Surrogate-model predictions

compound, method, remark, result
orthorhombic CrB (111)/hexagonal Hf₂S (10-12) interface, ML-predicted r2SCAN+rVV10, -, separation work 3.8 J/m^2
Na(110) on Pd-ended PdCoO2(0001) (delafossite structure), ML-predicted r2SCAN+rVV10, "this method has passed no lab check, and failed one on pairs that react", ideal work of separation (W_sep) 1.9 J/m^2
orthorhombic RuAs₂ (001)/hexagonal SrAs (10-10) interface, ML-predicted r2SCAN+rVV10, -, separation work 1.7 J/m^2
Sr (001) deposited on GeO₂ (101) (rutile structure), ML-predicted r2SCAN+rVV10, this method failed a lab check: a work of adhesion's change between two substrates, ideal work of separation (W_sep) 3.3 J/m^2
tetragonal Mo₅Ge₃ (101)/rhombohedral NdAlO₃ (10-14) interface, ML-predicted r2SCAN+rVV10, this method failed a lab check: work of separation, separation work 1.7 J/m^2
Fm-3m ZrO2(111) on C2/m BaBiO3(001), ML-predicted r2SCAN+rVV10, -, separation work 0.8 J/m^2
P6/mmm MgB2(10-11) on Fm-3m Co2FeAl(100), ML-predicted r2SCAN+rVV10, -, separation work 4.2 J/m^2
hexagonal YGa₂ (0001)/orthorhombic Pt₂Ge₃ (100) interface, ML-predicted r2SCAN+rVV10, -, separation work 3.3 J/m^2
AlB2-type YbSi₂ (10-11)/cubic ScPdSb (110) interface, ML-predicted r2SCAN+rVV10, this method failed a lab check: work of separation, separation work 1.7 J/m^2
B2 YAg (110)/tetragonal Nb₅Ge₃ (110) interface, ML-predicted r2SCAN+rVV10, -, separation work 2.8 J/m^2
cubic YH₂ (110)/trigonal Ag₂BaS₂ (0001) interface, ML-predicted r2SCAN+rVV10, this method failed a lab check: work of separation, separation work 1.6 J/m^2
hexagonal Cd (0001)/rhombohedral KDyS₂ (10-14) interface, ML-predicted r2SCAN+rVV10, this method failed a lab check: work of separation, separation work 0.6 J/m^2